Estimates, from a fitted model

# ML-estimated thermal conductivity [W/(m K)]; ML-estimated α_L [10⁻⁶/K]; ML-estimated bulk modulus B [GPa]; ML-estimated Debye temperature [kelvin]; ML-estimated heat of formation [eV/atom]
BeAl1.99Cr0.01O4 (Pnma) 30, 7.5, 247, 1058, -3.4
Sc0.39Tm1.61Si2O7 4.0, 3.3, 166, 535, -3.6
In0.44Sb1.56Te0.06 4.6, 15.5, 40.1, 175, -0.07
Sc2AlAs2P 4.3, 10.2, 81, 379, -1.2
ZnSnP0.61As1.39 2.9, 7.6, 64, 298, -0.27
CeCr2Se4 1.5, 11.8, 70, 260, -1.2
KAg2Cl3 0.40, 34.7, 24.9, 163, -1.2
Hg0.922Zn0.08Te0.97Sb0.028 0.8, 6.8, 43.9, 138, -0.17
Sr2Ru12P7 11, 9.7, 195, 381, -0.64
Mg2Ge0.83Si0.17 4.0, 14.5, 54, 493, -0.34
Rb4PbI6 0.38, 38.5, 10.0, 103, -1.4
Ge0.9Si0.1O2 8, 8.2, 63, 415, -2.1
Cs4PbF6 0.43, 30.0, 20.7, 150, -2.7
Li6Ge2S7 3.4, 14.9, 35.2, 351, -1.1
Y0.07Ga0.93N (P63mc) 19, 4.7, 183, 580, -0.76
Se0.99S0.01 1.3, 34.0, 14.2, 149, 0.04